Estimates, from a fitted model

For each compound: ML-estimated band gap [eV]; ML-estimated heat of formation [eV/atom]; ML-estimated T_m [K]; ML-estimated highest phonon frequency [cm⁻¹]; ML-estimated characteristic Debye temperature [kelvins]
Te0.75O0.25 [P3221], 0.99 -0.39 736 413 166
Hg3I3Sb2Tl [Pbcm], 1.48 -0.29 586 174 108
CoEuS2, 0.90 -1.42 1458 334 275
GeS1.5Se0.5, 2.84 -0.43 878 421 201
Nd1.92Ho0.08O3 [P-3m1], 4.74 -3.76 2423 518 357
La5As2Se0.6S8.4Cl3, 2.72 -1.88 1337 393 257
Mo0.8Ge0.2Se2, 1.00 -0.64 1383 371 245
ZrMo1.84Se0.16O8, 3.25 -2.36 1485 1019 357
Cd2GdInSe5 [Cmc21], 1.88 -1.06 1262 227 193
LaMnVO5, 2.01 -2.88 1566 874 405
BaGe2Sc6Se4Te2, 0.65 -1.55 1877 280 283
Lu4O4Se4Ti, 0.29 -2.81 1876 581 263
CdEuGeTe4, 1.36 -0.75 1008 220 156
Cs2AgBiBr5.8I0.2, 2.17 -1.25 814 178 135
InAs0.52P0.48, 0.86 -0.33 1226 314 266
Br16I4P2S, 2.02 -0.27 340 502 105
MnSc1.8Rh0.2O4, 3.18 -3.20 2210 668 545
Mg0.25Ni0.75MoO4, 2.40 -1.92 1523 957 438
NbO6RhSr2, 1.94 -2.71 2318 821 449
Sb5TmZn6, 0.18 -0.28 1062 205 226
Bi1.8B0.2O3, 3.07 -1.41 1159 924 235
CdGa0.8In1.2GeAs4, 0.70 -0.23 1063 273 259
Zn0.9Sb0.1O, 3.21 -1.74 1769 623 405
La1.5Co0.5Te3, 0.21 -1.39 1574 188 203
CCl2Er2N2, 4.32 -1.83 1400 1598 234
Ca2CuNbO6, 1.77 -2.65 1942 793 509
Mo0.19Sn0.81S2, 1.59 -0.52 1031 387 240
Rb0.25Cs0.75ErS2, 3.76 -2.13 1846 283 246
Rb2Cr3Ni2O12, 1.57 -1.76 1161 956 310
CoC2(BrN)2, 3.37 0.05 553 2058 178
AsNaS4Si, 2.69 -0.76 770 553 239
K2NiO6S2, 3.97 -1.70 987 1044 348